ZnCuO2 has an ML-estimated thermal conductivity of approximately 1.23 W/(m K).

CsRb2I3 has an ML-estimated thermal conductivity of approximately 1.07 W/(m K).